Within an ML model of a dielectric-dependent hybrid + spin-orbit coupling, the bismuth scandate/SrZr₀.₅Hf₀.₅O₃ heterojunction, pseudomorphic on SrTiO₃(001) (remark: this method failed a lab check) is found to have a band offset CBM(second layer) − CBM(first layer) of 1.23 eV.
Within ML-DFT (r2SCAN), AgCu₂Ti₃ (space group P4/mmm, no. 123) is found to have a shear modulus G of 47.8 GPa.
Within ML-PBEsol + spin-orbit coupling, CaPt₂ (space group Pbca, no. 61) is found to have an intrinsic resistivity at 300 K of 39.1 μΩ·cm.
The (100) surface of LaYIr2B2N2 (space group P4mm) was studied in ML-r2SCAN+rVV10, where its work function Φ equals 3.35 eV.